{"formula": "HfW2–GaN(0001) interface", "xc": "ML-r2SCAN", "specific interfacial energy [J/m2]": -1.43}
{"formula": "amorphous Ge26Al12S62", "xc": "an ML model of a learned potential", "mass density [g/cm^3]": 2.73}